| Crystal | Functional | Remark | Dens. [g/cc] |
|---|---|---|---|
| amorphous Sb24As31Se30Te15 | ML-r2SCAN+rVV10 | a learned potential made the glass | 5.21 |
| amorphous TiO2-Nb2O5-HfO2 (molar ratio 64.4:13:22.6) | ML-r2SCAN+rVV10 | a learned potential made the glass | 5.23 |
| amorphous Zr45N47Ni8 | ML-DFT (r2SCAN) | a learned potential made the glass | 6.32 |
| amorphous Ti55Se33Si12 | ML-r2SCAN+rVV10 | a learned potential made the glass | 4.70 |
| amorphous Fe37Ni32W23Cu8 | ML-DFT (r2SCAN) | a learned potential made the glass | 11.69 |
| amorphous S60Sc40 | ML-r2SCAN+rVV10 | a learned potential made the glass | 3.40 |
| amorphous Zn81W11Ga8 oxide | ML-r2SCAN+rVV10 | a learned potential made the glass | 5.89 |
| amorphous Fe55Au32La10P3 | ML-DFT (r2SCAN) | a learned potential made the glass | 10.60 |
| amorphous Zr46Mg38Ta16 | ML-DFT (r2SCAN) | a learned potential made the glass | 6.02 |
| amorphous B41Hf23Zn18Zr18 | ML-DFT (r2SCAN) | a learned potential made the glass | 8.68 |
| amorphous Te33Si31Ge18Se18 | ML-r2SCAN+rVV10 | a learned potential made the glass | 4.28 |
| amorphous Co55B31Hf8Si6 | ML-DFT (r2SCAN) | a learned potential made the glass | 8.75 |